ML estimates

tetragonal Mg5Zn14In9 in I4mm, no. 107; ML-r2SCAN; interband ε2 (0.5 eV) 206
BaCaTl2Te8Au2 in P-4m2; ML-r2SCAN+rVV10; width of hyperbolic range 0.269 eV
tetragonal YAgZnGe2 in P4mm, no. 99; ML-r2SCAN; absorption of a small sphere in water (400 to 700 nm) 13.5 μm²/μm³
monoclinic Ga2TiF8 in C2/c, no. 15; ML-r2SCAN+U+rVV10; mean phonon frequency 289 cm-1
orthorhombic Fe5TaCo6 in Immm, no. 71; ML-r2SCAN; spin polarisation at Fermi level -12 %
monoclinic Ca3Pt2Ge4 in C2/m, no. 12; ML-r2SCAN; resistivity times mean free path 23.2 ×10⁻¹⁶ Ω m²
orthorhombic Mg32TiRh3 in C2221, no. 20; ML-r2SCAN; permittivity at 633 nm (ε1) -21.5
monoclinic ZrTi3Mn3Cu24Mo in C2, no. 5; ML-r2SCAN; cohesive energy 4.09 eV/atom
tetragonal Co3MnPt4 in I4/mmm, no. 139; ML-r2SCAN; cohesive energy 5.30 eV/atom
Ti2N(110)–Ru(0001) interface; ML-r2SCAN+rVV10 (remark: this method failed a lab check); work of adhesion (at most twice the metal's surface energy) 4.06 J/m²
monoclinic Ba3CrN4 in P2/c, no. 13; ML-r2SCAN + SOC; valence spin splitting 0.00 meV
orthorhombic barium metaphosphate in Fddd, no. 70; ML-r2SCAN shifted to the HSE06 gap; onset of direct absorption at 1 per μm 8.12 eV